Source of all values: a machine-learned model estimating the named method's output, not calculations or measurements. Some random noise has been added.

[ML-predicted r2SCAN] The dopant segregation energy (positive if the dopant prefers the semiconductor interior to every interface site) for the Zn_Si substitutional defect placed at the YB2-on-Si(001) interface (remark: an idealized interface) is about -1.6 eV.
Note on a single H interstitial at the plane of contact between NiGe and SiGe(001) (remark: an idealized interface): segregation energy (energy change on moving the dopant from inside the semiconductor to its most stable interface site) with ML-predicted r2SCAN is -1.3 eV.
Density functional theory with ML-predicted r2SCAN puts the best-site segregation energy for the Te_Si substitutional defect at the plane of contact between amorphous Al2O3 and Si(001) (remark: an idealized interface; a learned potential made the glass) at about -2.5 eV.
For the Co_i defect at the buried interface of CaSi-covered SiGe(001) (remark: an idealized interface), the best-site segregation energy expected from ML-predicted r2SCAN is -0.9 eV.
Question: For the Sb_Ge substitutional defect at the NbPtSi/Ge(001) interface (remark: an idealized interface), what is the energy of segregation (dopant at the optimal interface site minus dopant in the semiconductor) in ML-predicted r2SCAN? Answer: -1.3 eV.
Going by ML-predicted r2SCAN, the interfacial dopant segregation energy for Te occupying one Si site at the interface of amorphous In0.8Nb0.2O1.7 on Si(001) (remark: an idealized interface; a learned potential made the glass) should be -1.99 eV.
Here the dopant segregation energy (best interface site relative to the semiconductor interior, negative if the interface is preferred) for the S_Si substitutional defect located at the Si(110)/PdCu3 boundary (remark: an idealized interface) is given by ML-predicted r2SCAN as about -2.4 eV.
If you need the segregation energy per dopant atom for an interface between HfIr3 and Si(001) containing a single Ta interstitial (remark: an idealized interface), ML-predicted r2SCAN gives about -3.43 eV.
Note on a single N interstitial sitting between the amorphous Nb2O5 film and the Si(001) surface (remark: an idealized interface; a learned potential made the glass): dopant segregation energy (positive if the dopant prefers the semiconductor interior to every interface site) with ML-predicted r2SCAN is about -1.12 eV.
Applied to a single Pt interstitial at the interface of TaN on Ge(001) (remark: an idealized interface), ML-predicted r2SCAN gives the segregation energy (minimum dopant energy over interface sites minus its energy within the semiconductor) as -2.5 eV.
The ML-predicted r2SCAN data give the interface segregation energy (referenced to the dopant inside the semiconductor, negative if the best interface site attracts it) for the Au_i defect at the plane of contact between amorphous Hf0.6Mg0.4O1.6 and Si(001) (remark: an idealized interface; a learned potential made the glass) as about -1.54 eV.
Q: What is the ML-predicted r2SCAN segregation energy (minimum dopant energy over interface sites minus its energy within the semiconductor) for Al on the Ge sublattice at the buried interface of Mo3Ge-covered Ge(001) (remark: an idealized interface)? A: -0.45 eV.
In the ML-predicted r2SCAN description of the Ru interstitial where amorphous La0.8Si0.2O1.6 meets Si(001) (remark: an idealized interface; a learned potential made the glass), the minimum segregation energy (interface minus semiconductor interior, at the most favourable site) is -1.0 eV.
